Properties predicted by machine learning for materials that may not exist (not calculations).

1. CoSn2 on InGaP2(110): ML-DFT (r2SCAN) interface energy 0.65 J/m^2
2. Hf6AsP3N2 (space group P1): ML-DFT (r2SCAN) bulk resistivity at room temperature 47 μΩ·cm
3. CrVTe2(0001) slab (space group P-3m1): ML-DFT (r2SCAN) E_surf 0.70 J/m^2
4. BaAl2O(BO3)2 (space group R32), Be on B's site: ML-DD-RSH-CAM (remark: further charges may be stable) E(0/-) - E_VBM 3.65 eV
5. Ba6Si5N2 (space group Pmmn), (Si_Ba + Ba_Si) defect complex, charge: 0: ML-DFT (r2SCAN) formation energy of a pair of neighbouring anti-site defects 4.21 eV
6. interface of Zn0.1875Cd0.8125Se with InAs0.125P0.875, strained to InP (001): ML-HSE06 + SOC (remark: this method failed a lab check) valence-band offset (first layer minus the second layer) -0.36 eV
7. Sr2CoNi4B4P3O21 (space group Pnnm): ML-r2SCAN+U rigidity modulus 72 GPa
8. LiEr3Au2 (space group Cmmm), (Au_Li + Li_Au) defect complex, charge: 0: ML-DFT (r2SCAN) formation energy of a pair of neighbouring anti-site defects 0.09 eV
9. 1L BiOBr contacted by Pd(100): ML-r2SCAN+rVV10 with HSE06 band edges (remark: this method failed a lab check) electron Schottky barrier -0.23 eV
10. CsSr2GdMg8Al8N16(1 0 -1) slab (space group P-1): ML-DFT (r2SCAN) ionisation energy 2.65 eV
11. NaCa2BeIn3Ag2F18 (space group P1): ML-DFT (r2SCAN) hole effective mass mh* 26.2 m0
12. Ba3YSe4 (space group Cmmm): ML-hybrid DFT (HSE06) predicted bandgap 0.00 eV
13. CaPb2Cd5O8 (space group I4/mmm): ML-DFT (PBEsol) rigidity modulus 44.4 GPa
14. Rb2TlNpO6(0 0 1) slab (space group I4/mmm): ML-r2SCAN+rVV10 ionisation energy 4.59 eV
15. 1L BiOI contacted by Ti3C2Cl2: ML-r2SCAN+rVV10 unrelaxed work of adhesion 0.22 J/m^2
16. Cu5S3(0001) slab (space group R-3m): ML-DFT (PBEsol) E_surf 0.20 J/m^2
17. BeBa3S4 (space group F-43m): ML-DFT (r2SCAN) clamped-ion permittivity ε∞ computed with the r2SCAN functional 4.60
18. amorphous Si17Bi10Se73: ML-r2SCAN with HSE06's shift (remark: a learned potential made the glass; this method failed a lab check) predicted E_Tauc 1.67 eV
19. Ti4Mn2N (space group Fd-3m): ML-DFT (r2SCAN) formation energy per atom -0.66 eV per atom
20. SrRu4Rh2 (space group P4_2/mnm): ML-DFT (r2SCAN) predicted bandgap 0.00 eV
21. PdSi (space group Pmmm), (Si_Pd + Pd_Si) defect complex, charge: 0: ML-DFT (r2SCAN) formation energy of a pair of neighbouring anti-site defects 1.92 eV
22. amorphous Ge16Al5Te79: ML-r2SCAN with HSE06's shift (remark: a learned potential made the glass; this method failed a lab check) predicted E_Tauc 0.63 eV
23. Te5H8S2 (space group P2_1/c): ML-r2SCAN+rVV10 hole effective mass mh* 0.76 m0
24. amorphous 44.3SiO2·19.8Ga2O3·35.9SnO2: ML-r2SCAN+rVV10 (remark: a learned potential made the glass) Young's modulus (Y) 88 GPa